Approximate values from a learned model

We ran ML-r2SCAN+rVV10 with HSE06 band edges on ZrTe2(0001)/RbCl(100) (remark: this method failed a lab check) and found that its n-type barrier height is 4.16 eV.
We ran ML-r2SCAN+rVV10 with HSE06 band edges on Fm-3m Ir(111) on Fm-3m CaS(100) (remark: this method failed a lab check) and found that its n-type barrier height is 1.09 eV.
When Ag(100)/Cs2HgO2(110), fit 3 is calculated with ML-r2SCAN+rVV10 with HSE06 band edges (remark: this method failed a lab check), the n-type barrier height is 0.99 eV.
We ran ML-r2SCAN+rVV10 with HSE06 band edges on Mo(100)/HfSe2(0001) (remark: this method failed a lab check) and found that its n-type barrier height is 0.18 eV.
When Fe(100)/AlGa3N4(010) [wurtzite (11-20)] is calculated with ML-r2SCAN+rVV10 with HSE06 band edges (remark: this method failed a lab check), the n-type barrier height is 1.41 eV.
When Pd3Sn(110)/ZnIn2Se4(100) is calculated with ML-r2SCAN+rVV10 with HSE06 band edges (remark: this method failed a lab check), the n-type barrier height is 0.76 eV.
We ran ML-r2SCAN+rVV10 with HSE06 band edges on HfSiS(001)/SiSe2(010) (remark: this method failed a lab check) and found that its n-type barrier height is 0.94 eV.
We ran ML-r2SCAN+rVV10 with HSE06 band edges on TaC(100)/LaTaO4(100), fit 3 (remark: this method failed a lab check) and found that its n-type barrier height is 0.56 eV.
When P4/mmm Ba2Nb5O9(001) on Pnma YF3(010) is calculated with ML-r2SCAN+rVV10 with HSE06 band edges (remark: this method failed a lab check), the n-type barrier height is 2.62 eV.
We ran ML-r2SCAN+rVV10 with HSE06 band edges on TbHg(111)/Ag2BaSnS4(010) (remark: this method failed a lab check; 4f levels left out) and found that its n-type barrier height is 0.56 eV.
We ran ML-r2SCAN+rVV10 with HSE06 band edges on TaAs2(10-1)/rhombohedral InSe(0001), fit 2 (remark: this method failed a lab check) and found that its n-type barrier height is 0.36 eV.
We ran ML-r2SCAN+rVV10 with HSE06 band edges on PdSb2(111)/CdCl2(0001) (remark: this method failed a lab check) and found that its n-type barrier height is 0.39 eV.
We ran ML-r2SCAN+rVV10 with HSE06 band edges on TiRu(110)/V2O5(001) (remark: this method failed a lab check) and found that its n-type barrier height is 0.25 eV.
We ran ML-r2SCAN+rVV10 with HSE06 band edges on NiSi2(110)/Ga4GeO8(20-1) (remark: this method failed a lab check) and found that its n-type barrier height is -0.03 eV.
When β-Co(100)/InBO3(10-11) is calculated with ML-r2SCAN+rVV10 with HSE06 band edges (remark: this method failed a lab check), the n-type barrier height is 1.28 eV.
When Pa-3 PdAs2(111) on P3221 SiO2(10-10) is calculated with ML-r2SCAN+rVV10 with HSE06 band edges (remark: this method failed a lab check), the n-type barrier height is 3.93 eV.
We ran ML-r2SCAN+rVV10 with HSE06 band edges on P-3m1 PdTe2(0001) on I-42d AgInTe2(001) (remark: this method failed a lab check) and found that its n-type barrier height is 0.37 eV.
We ran ML-r2SCAN+rVV10 with HSE06 band edges on Cu(111)/PrNbO4(010) (remark: this method failed a lab check; 4f levels left out) and found that its n-type barrier height is 0.96 eV.
We ran ML-r2SCAN+rVV10 with HSE06 band edges on LaNi2(100)/GaSb(110) (remark: this method failed a lab check) and found that its n-type barrier height is 0.52 eV.
When Pt(100)/cubic GeTe(100) is calculated with ML-r2SCAN+rVV10 with HSE06 band edges (remark: this method failed a lab check), the n-type barrier height is 0.41 eV.
When NbPd3(001)/MgTe(11-20) is calculated with ML-r2SCAN+rVV10 with HSE06 band edges (remark: this method failed a lab check), the n-type barrier height is 1.20 eV.
When C2/m CuAl(10-1) on R-3c Al2O3(01-12), fit 2 is calculated with ML-r2SCAN+rVV10 with HSE06 band edges (remark: this method failed a lab check), the n-type barrier height is 3.36 eV.
When In(110)/SrHBr(001) is calculated with ML-r2SCAN+rVV10 with HSE06 band edges (remark: this method failed a lab check), the n-type barrier height is 1.77 eV.
When Be(0001)/MgF2(101) is calculated with ML-r2SCAN+rVV10 with HSE06 band edges (remark: this method failed a lab check), the n-type barrier height is 3.47 eV.